Fd-3m LaRu2(100)/P-1 HfZrO4(110) [baddeleyite (110)] by ML-r2SCAN+rVV10 (remark: this method failed a lab check) => work of separation 2.05 J/m²
molybdenum disilicide-structured WSi2(110) with an Ir(001) overlayer by ML-r2SCAN+rVV10 (remark: this method failed a lab check) => work of separation 5.60 J/m²
In0.5625Ga0.4375As/InAs0.5625P0.4375 interface, strained to GaSb (001) by ML-HSE06 + SOC (remark: this method failed a lab check) => electron barrier from the first layer into the second 0.15 eV
Mn4CrF10 (space group R-3m) by ML-r2SCAN+U => mean electron mass 0.60 electron masses
Ba5Bi2O2 (space group P4/mmm), (101) facet, from the bulk band edges by ML-r2SCAN+rVV10 => ionization potential 2.65 eV
Sc2Zn9Ga3Cu5 (space group R-3m) by ML-r²SCAN => plasma frequency 4.28 eV
KNbO3/LaLu0.75Y0.25O3 interface, strained to LaScO3 (001) by an ML model of a dielectric-dependent hybrid + SOC (remark: this method failed a lab check) => electron barrier from the first layer into the second 3.90 eV
rutile-structured SnO2(101) with a Cu(111) overlayer by ML-r2SCAN+rVV10 (remark: this method failed a lab check) => work of separation 1.75 J/m²
Sr4In6O13 (space group Iba2), (010) surface, from the bulk band edges by ML-HSE => ionization potential 6.22 eV
Y2GeO5 (yttrium oxyorthogermanate) (space group C2/m), neutral germanium vacancy (V_Ge), μ_Ge at the Ge-rich limit by ML-r²SCAN => defect formation energy 9.33 eV
YInNi3MoO11 (space group P-62c) by ML-r2SCAN+U => mean electron mass 2.44 electron masses
amorphous Si73Ti18Nb9 oxide by ML-r2SCAN+rVV10 (remark: a learned potential made the glass) => formation energy -3.00 eV/atom